* BaMoO3(110) [Pm-3m]/Sr2In2O5(100) [Ima2] interface: ML-r²SCAN+rVV10 (remark: this method failed a lab check) work of separation W_sep 2.19 J/m2
* Sm(0001) [P6_3/mmc]/RuTe2(100) [Pa-3] interface: ML-r²SCAN+rVV10 (remark: this method failed a lab check) work of separation W_sep 2.58 J/m2